Rough figures, taken from calculations and perturbed at random

With approximate HSE06, we obtain for the V_N-H_i complex in β-Si3N4 a binding energy at E_F = the valence band's top of -0.74 eV.
Calculations on the F_i-O_i pair in 4H-SiC with approximate HSE06 yield a binding energy (positive if they attract) (F_i(-1) + O_i(0) → F_i–O_i(-1)) of 1.19 eV.
Calculations on Ti substituting for Zr and the Sr_Zr substitutional defect on neighbouring sites in baddeleyite (ZrO2) with approximate HSE06 yield a pair binding energy (Sr_Zr(-2) + Ti_Zr(-1) → Sr_Zr–Ti_Zr(-3)) of -0.39 eV.
Calculations on In on Hf's site next to a vacancy of O in baddeleyite-type HfO2 with approximate HSE06 yield a binding energy with pair and constituents neutral of 4.18 eV.
Calculations on a vacant Ga site adjacent to the Be_Ga substitutional defect in wurtzite GaN (space group P63mc) with approximate HSE06 (remark: Be_Ga–v_Ga(0) can rearrange into a lower defect; Be_Ga–v_Ga can rearrange into a lower defect) yield a defect-pair binding energy for Be_Ga(-1) + v_Ga(+1) → Be_Ga–v_Ga(0) of 0.53 eV.
Calculations on Ge on Ga's site next to Ge on Ga's site in beta-Ga2O3 (space group C2/m) with approximate HSE06 yield a binding energy for all-neutral constituents of -0.03 eV.
Calculations on a vacant Se site directly beside In substituting for Zn in zinc-blende ZnSe with approximate HSE06 yield a pair binding energy for a Fermi level at mid-gap of 1.19 eV.
With approximate HSE06, we obtain for S substituting for P next to Si on the In site in cubic InP (space group F-43m) a binding energy (attraction positive) for S_P(+1) + Si_In(+1) → S_P–Si_In(+2) of -0.63 eV.
With approximate HSE06, we obtain for the Zr_Al-V_N pair in wurtzite AlN a binding energy (positive if they attract) (Zr_Al(-1) + v_N(-1) → Zr_Al–v_N(-2)) of 3.31 eV.
With approximate HSE06, we obtain for substitutional N on the O sublattice beside Ge on the La site in hexagonal La2O3 (remark: Ge_La–N_O(+6) may not be converged; the host may rearrange around N_O(+5); N_O(+5) may not be converged) an energy gain upon Ge_La(+1) + N_O(+5) → Ge_La–N_O(+6) of 0.83 eV.
With approximate HSE06, we obtain for Mg replacing a Zn atom next to N substituting for O in wurtzite ZnO (space group P63mc) a binding energy (positive if they attract) (between neutral defects) of 0.02 eV.
With approximate HSE06, we obtain for a single Si vacancy next to the O_N substitutional defect in Si2N2O (space group Cmc21) (remark: O_N–v_Si can rearrange into a lower defect; the host may rearrange around v_Si(-2); v_Si can rearrange into a lower defect) a pair binding energy for a Fermi level at mid-gap of 3.97 eV.
Calculations on the nearest-neighbour configuration of substitutional Al on the In site and C substituting for O in bixbyite In2O3 with approximate HSE06 (remark: Al_In–C_O(+6) may not be converged; C_O(+6) may not be converged) yield a pair binding energy for a Fermi level at the host's own trapped hole's level of 0.7 eV.
With approximate HSE06, we obtain for the V_Ga defect next to Li occupying one Zn site in crystalline InGaZnO4, with Ga and Zn ordered in rows (remark: the host may rearrange around Li_Zn–v_Ga(+2); Li_Zn–v_Ga can rearrange into a lower defect; the host may rearrange around v_Ga(0); v_Ga can rearrange into a lower defect) a binding energy (positive if they attract) (Li_Zn(+1) + v_Ga(0) + h⁺ → Li_Zn–v_Ga(+2)) of 2.31 eV.
With approximate HSE06, we obtain for B on Ge's site next to a vacancy of Ge in zinc-blende SiGe (an ordered alloy) (remark: B_Ge–v_Ge(-2) can rearrange into a lower defect; v_Ge(-1) can rearrange into a lower defect) a binding energy associated with B_Ge(-1) + v_Ge(-1) → B_Ge–v_Ge(-2) of -0.07 eV.
With approximate HSE06, we obtain for indium in place of one silicon atom next to interstitial hydrogen in silicon a binding energy with the Fermi level at mid-gap of 1.08 eV.
With approximate HSE06, we obtain for a single H interstitial in the first coordination shell of Si substituting for Al in θ-Al2O3 (space group C2/m) a binding energy (positive if they attract) (between neutral defects) of 3.9 eV.
Calculations on the As_Ge-F_i complex in alpha-Ge with approximate HSE06 yield a binding energy for E_F pinned at the valence band's top of 0.14 eV.
With approximate HSE06, we obtain for Ti on Mg's site next to a vacancy of O in MgO (space group Fm-3m) a binding energy (positive if they attract) (Fermi level at mid-gap) of 0.02 eV.
With approximate HSE06, we obtain for a V_O vacancy beside a fluorine atom occupying an oxygen site in ZrSiO4 (space group I41/amd) a binding energy (positive if they attract) (Fermi level at the valence band's top) of 0.3 eV.
Calculations on rhenium on the molybdenum site beside carbon at a sulfur site in 2H-MoS2 (space group P63/mmc) with approximate HSE06 (remark: the donor level of Re_Mo is probably too deep) yield a binding energy (positive if they attract) (C_S(0) + Re_Mo(+1) → C_S–Re_Mo(+1)) of 0.59 eV.
With approximate HSE06, we obtain for the V_Ga defect and Si at a site normally held by In on neighbouring sites in CuAu-type InGaAs2 (an ordered alloy) (remark: Si_In–v_Ga(0) may not be converged; Si_In–v_Ga can rearrange into a lower defect; v_Ga can rearrange into a lower defect) a binding energy for all-neutral constituents of 0.46 eV.
With approximate HSE06, we obtain for the nearest-neighbour configuration of a vacancy left by a missing W atom and an empty S lattice site in bulk 2H-WS2 a binding energy for v_S(0) + v_W(0) → v_S–v_W(0) of 2.61 eV.
Calculations on F on O's site next to a vacancy of O in HfSiO4 (space group I41/amd) with approximate HSE06 (remark: the host may rearrange around F_O(-1)) yield an energy released by the reaction F_O(-1) + v_O(-1) → F_O–v_O(-2) of 0.19 eV.